Estimated by a model fitted to DFT

With ML-estimated r²SCAN+rVV10, we obtain for PtCoO2(01-12) grown on Co2AlSi2(0001) a work of separation of 2.3 J/m².
With ML-estimated r²SCAN+rVV10, we obtain for I4/mcm Hf2Si(211) on C2/m Ga2O3(100) (remark: this method failed a lab check: work of separation) a work of separation of 1.6 J/m².
With ML-estimated r²SCAN+rVV10, we obtain for the nickel monoaluminide (110)/titanium dioxide (100) (rutile structure) interface (remark: this method failed a lab check: a work of adhesion's change between two substrates) a work of separation of 0.8 J/m².
With ML-estimated r²SCAN+rVV10, we obtain for silver aluminum selenide (110) grown on Ba3As14(010) a work of separation of 0.6 J/m².
With ML-estimated r²SCAN+rVV10, we obtain for C2/m NbAs2(20-1) on Im-3m Nb(110) a work of separation of 4.4 J/m².
Calculations on zinc chloride (100) grown on CaAgAs(0001) with ML-estimated r²SCAN+rVV10 yield a work of separation of 1 J/m².
With ML-estimated r²SCAN+rVV10, we obtain for Ta5B6(111) grown on strontium selenide (100) (remark: this method failed a lab check: work of separation) a work of separation of 1.3 J/m².
With ML-estimated r²SCAN+rVV10, we obtain for gallium phosphide (110) grown on Bi2MoO6(120) a work of separation of 1 J/m².
Calculations on bcc tungsten(100) grown on lanthanum dihydride (110) with ML-estimated r²SCAN+rVV10 yield a work of separation of 2.3 J/m².
With ML-estimated r²SCAN+rVV10, we obtain for I41md NbAs(001) on P2/c GdTaO4(11-1) (remark: this method failed a lab check: work of separation) a work of separation of 2.2 J/m².
With ML-estimated r²SCAN+rVV10, we obtain for Fm-3m Al(111) on I-42d CdSiAs2(110) (remark: this method failed a lab check: work of separation) a work of separation of 0.9 J/m².
With ML-estimated r²SCAN+rVV10, we obtain for cobalt aluminide (110) grown on scandium tantalate (010) (remark: this method failed a lab check: work of separation) a work of separation of 0.9 J/m².
With ML-estimated r²SCAN+rVV10, we obtain for thorium monotelluride (110) grown on Mg3Nb6O11(11-20) (remark: this method failed a lab check: work of separation) a work of separation of 2 J/m².
Calculations on the scandium(0001)/C-terminated ditungsten carbide (110) (ζ-Fe2N type) interface with ML-estimated r²SCAN+rVV10 (remark: this method has passed no lab check, and failed one on pairs that react) yield a work of separation of 4.2 J/m².
Calculations on the rhodium(111)/Ga-terminated Ti2GaC(0001) (211 MAX type) interface with ML-estimated r²SCAN+rVV10 (remark: this method has passed no lab check, and failed one on pairs that react) yield a work of separation of 4.5 J/m².
With ML-estimated r²SCAN+rVV10, we obtain for Y5Ge3(10-10) grown on strontium zinc oxide (001) (remark: this method failed a lab check: work of separation) a work of separation of 2 J/m².